crystal, symmetry, theory, result
Ca2NiGe, "R3m, no. 160", ML-r²SCAN+rVV10, wavelength (dip in reflectance) 504 nm
Cs2Cd2Si20Ag2S43, "Pnma, no. 62", ML-hybrid DFT (HSE06), estimated least direct gap 3.11 eV